ML-r2SCAN predicts that Ba<sub>3</sub>ZnBi<sub>6</sub>Se<sub>2</sub> (102) in #123 has a work function of 3.53 eV.
ML-r2SCAN+rVV10 predicts that C<sub>7</sub>H<sub>13</sub>SbO<sub>2</sub> in #2 has a hole mass of 5.7 m_e.
ML-r2SCAN gives the (001) surface of Cr12B2C3N3 in Amm2 a work function of 4.18 eV.
ML-r2SCAN gives Ta<sub>15</sub>Ti<sub>24</sub>V<sub>5</sub>Fe<sub>3</sub>Ru in #71 a shear modulus of 56 GPa.
ML-r2SCAN gives AgPAl2S6 in C2/c a mean electron effective mass of 1.47 electron masses.
ML-r2SCAN predicts that Sr<sub>3</sub>Ga<sub>4</sub>FeGe<sub>6</sub> in #148 has a shear modulus of 30.9 GPa.
ML-r2SCAN+rVV10 gives Si<sub>3</sub>Se<sub>2</sub>S<sub>4</sub> (151) in #43 an ionization potential of 5.92 eV.
ML-r2SCAN with HSE06's shift predicts that Si<sub>23.4</sub>Ca<sub>8.8</sub>Sr<sub>7.1</sub>B<sub>2.5</sub>O<sub>41.9</sub>N<sub>16.3</sub> glass (remark: a learned potential made the glass; this method failed a lab check) has a predicted Tauc gap of 5.20 eV.
ML-r2SCAN+rVV10 with HSE06 band edges gives MoN(10-10) deposited on GaAs(100) (remark: this method failed a lab check) an electron barrier of 0.89 eV.
ML-r2SCAN, quasi-harmonic to first order predicts that LaAlO3 in Pnma has a mean linear thermal expansion at 300 K by r2SCAN of 7.9 10⁻⁶/K.
ML-r2SCAN predicts that the (010) surface of Li2SbSe3 in P-1 has a surface energy of 0.18 J/m².
ML-r2SCAN predicts that Ba<sub>6</sub>Fe<sub>2</sub>Ag<sub>5</sub>Pd<sub>19</sub>Rh<sub>2</sub> in #166 has a predicted band gap of 0.00 eV.
ML-r2SCAN gives RhTiSbO<sub>6</sub> in #12 a formation energy of -1.95 eV per atom.
ML-r2SCAN+rVV10 with HSE06 band edges gives K on Ba's site in BaB2Se4 in Cc (in the growth that favours it most) (remark: further charges may be stable) a formation energy with Fermi level in mid gap of -0.28 eV.
ML-r2SCAN+rVV10 with HSE06 band edges predicts that Zn(0001) on InTaO4(−111) (wolframite structure) has an electron barrier of 1.71 eV.
ML-r2SCAN+U gives cobalt orthovanadate (Co<sub>3</sub>V<sub>2</sub>O<sub>8</sub>) in #85 (for T = 300 K) an isotopically pure lattice thermal conductivity of 6.0 W/(m K).
ML-r2SCAN gives a V<sub>O</sub>[0] center in Po<sub>2</sub>NdCuMn<sub>2</sub>O<sub>9</sub> in #13 (O-rich) a formation energy of 2.28 eV.
ML-r2SCAN gives zirconium-boron-phosphorus glass (51 at.% Zr, 31 at.% B and 18 at.% P) (remark: a learned potential made the glass) a density of 5.72 g/cm³.
an ML model of a dielectric-dependent hybrid + SOC gives KTaO<sub>3</sub>/Ba<sub>0.5</sub>Pb<sub>0.5</sub>Zr<sub>0.5</sub>Ge<sub>0.5</sub>O<sub>3</sub> (substrate: NdScO<sub>3</sub>(001)) (remark: this method failed a lab check) an electron barrier from the first layer into the second of 1.26 eV.
ML-r2SCAN+rVV10 gives amorphous In55S38Te7 (remark: a learned potential made the glass) a formation energy of -0.44 eV/atom.
ML-r2SCAN gives a Ni<sub>3</sub>Si/GaSb(001) stack an interface energy of 1.13 J/m².
ML-r2SCAN gives crystalline MoTiN<sub>2</sub> on an a-HfO<sub>2</sub> substrate (remark: a learned potential made the glass; this method failed a lab check) an effective work function of 3.83 eV.
ML-r2SCAN+rVV10 with HSE06 band edges gives the single-layer MoSe<sub>2</sub>/VTe<sub>2</sub> interface (remark: this method failed a lab check) an electron barrier of 1.03 eV.
ML-r2SCAN predicts that a Fe/AlN(0001) stack has an interface energy of 4.61 J/m².
ML-HSE06 + SOC gives Ge/Ga<sub>0.6875</sub>Al<sub>0.3125</sub>As (substrate: InP(001)) (remark: this method failed a lab check) an electron barrier from the first layer into the second of 0.33 eV.
ML-r2SCAN gives the (010) surface of CaBi3O4SeI in Pmn21 an ionization potential of 6.12 eV.
ML-r2SCAN predicts that K3BAs2 in P-1 has a static dielectric constant of 8.1.
ML-r2SCAN+rVV10 gives Ho<sub>6</sub>Tl<sub>2</sub>TeP<sub>2</sub>C<sub>13</sub>O<sub>18</sub> in #1 a shear modulus of 23.8 GPa.
ML-r2SCAN+rVV10 predicts that a film of Pb(001) on KBr(001) (remark: this method failed a lab check) has a work of separation of 0.22 J/m².
ML-r2SCAN gives BeZr on an a-ZrO<sub>2</sub> substrate, with 2 interfacial O atoms per nm² (remark: a learned potential made the glass) a unrelaxed work of separation of 4.12 J/m².
ML-r2SCAN predicts that the amorphous SiO<sub>2</sub>/HfO<sub>2</sub> interface modified by an oxide layer of 75 at.% Ba and 25 at.% Ca on a cation basis (remark: a learned potential made the glass; this method failed a lab check; the HfO2 is largely crystalline) has a threshold shift of -1.278 V.
ML-r2SCAN predicts that Ba<sub>3</sub>Lu<sub>2</sub>O<sub>5</sub>Cl<sub>2</sub> in #139 has a predicted band gap of 4.18 eV.